{"compound": "Ni2CuMg2Ge2", "space_group": "Pnma", "method": "ML-r2SCAN meta-GGA", "interband ε2 (1.25 eV)": 23.9}
{"compound": "GaK4B3H16", "space_group": "Cmme", "method": "ML-r2SCAN meta-GGA", "highest longitudinal phonon frequency at gamma [cm-1]": 2595}
{"compound": "Ga3PtPd2Sc3", "space_group": "P-62m", "method": "ML-r2SCAN meta-GGA", "interband ε2 (2 eV)": 23.4}
{"compound": "Mo2PdRu", "space_group": "Fmm2", "method": "ML-r2SCAN meta-GGA", "resistivity times mean free path along best axis [×10⁻¹⁶ Ω m²]": 6.22}